Estimates, from a fitted model

# ML-estimated thermal conductivity [W/(m K)]; ML-estimated enthalpy of formation [eV/atom]; ML-estimated Young's modulus [GPa]; ML-estimated volume per atom [Å³]
HoYO3 3.80 -3.92 193 14.26
Yb3Ir5O12 6.7 -1.84 159 11.99
SbGeTe3 (R-3) 0.72 -0.13 38.6 31.5
Cu0.4Ag7.6SnSe6 0.268 -0.22 35.6 22.6
Nd3Al5O12 (Ia-3d) 8.9 -3.62 257 11.33
Rb2Sn2O5 3.17 -1.90 90 17.05
Cd3In2HgSe7 0.97 -0.58 39.7 28.0
Rb3Pr3Al4Pb2S14 0.62 -1.62 47.5 25.9